Estimates for ideal, clean interfaces

When the PtTe(0001) (R-3m)/Pd3Te2(110) (Cmcm) interface is calculated with ML-estimated r2SCAN+rVV10, the work of separation (WoS) is 1 J/m^2.

We ran ML-estimated r2SCAN+rVV10 on Fm-3m Pd(111) on Pnma Pd3B(110) and found that its work of separation (WoS) is 3.7 J/m^2.